Estimates for ideal, clean interfaces

P63/mcm Zr5Al3C(0001) on Pm-3m LuPd(111)
functional: ML-r²SCAN+rVV10
work of interfacial separation: 3.8 J m-2

cubic DyH2 (111) grown on orthorhombic ScSi (010)
functional: ML-r²SCAN+rVV10
work of interfacial separation: 1.5 J m-2

tetragonal CaMoO4 (112) grown on orthorhombic Ag2BaSnS4 (001)
functional: ML-r²SCAN+rVV10
work of interfacial separation: 0.8 J m-2

orthorhombic Pt2Ge3 (100) grown on hexagonal Tl (0001)
functional: ML-r²SCAN+rVV10
work of interfacial separation: 1.8 J m-2

Cmcm ZrSi2(021) on Fm-3m GeTe(111)
functional: ML-r²SCAN+rVV10
remark: this method failed a lab check: work of separation
work of interfacial separation: 0.9 J m-2

Pnnm CuSe2(010) on P-3m1 PtS2(0001)
functional: ML-r²SCAN+rVV10
remark: this method failed a lab check: work of separation
work of interfacial separation: 0.3 J m-2

tetragonal CuInS2 (101) grown on trigonal SnSe2 (0001)
functional: ML-r²SCAN+rVV10
work of interfacial separation: 0.3 J m-2

cubic ZrN (100) grown on tetragonal SnF4 (001)
functional: ML-r²SCAN+rVV10
remark: this method failed a lab check: work of separation
work of interfacial separation: 2.8 J m-2

orthorhombic Cr3C2 (001) grown on monoclinic Y2MoO6 (100)
functional: ML-r²SCAN+rVV10
remark: this method failed a lab check: work of separation
work of interfacial separation: 2.3 J m-2

rhombohedral Bi (0001) grown on trigonal Ni2In3 (10-10)
functional: ML-r²SCAN+rVV10
work of interfacial separation: 1.1 J m-2

Pt3Sn (111) in contact with ScN (001) (rock salt type)
functional: ML-r²SCAN+rVV10
remark: this method failed its lab check
work of separation (WoS): 1.6 J m-2

Pnma Ca2SiO4(010) on R-3m RbHoS2(10-14)
functional: ML-r²SCAN+rVV10
work of interfacial separation: 0.9 J m-2